# Neural-network predictions for materials that may not exist

La8 O24 Ru4 Sc1 Ti3 (space group P-1, no. 2)
functional: ML-r2SCAN
B_0: 183 GPa

ordered Mg0.5Zn0.5Te (space group P-4m2, no. 115), point defect N_i, in the growth that favours it most
functional: ML-r2SCAN+rVV10 with HSE06 band edges
remark: further charges may be stable
energy of defect formation with the Fermi level at the gap centre: 3.2 eV

Al2 O5 Si1 (space group P-1, no. 2), (010) surface
functional: ML-r2SCAN
IP: 7.3 eV

α-Ga2O3(0001)–La4Rh3 interface
functional: ML-r2SCAN with HSE06 band edges
remark: this method failed a lab check
electron injection barrier: 0.1 eV